Estimates from a network trained on simulations for materials that may not exist.

(0001) Ti21Nb3ReP21Ru14 surface in R3m, rhombohedral / an ML model of the study of adsorption in HSE06+D4 (starting from r²SCAN+rVV10's structures) / ΔE_S* (HSE06+D4) -2.23 eV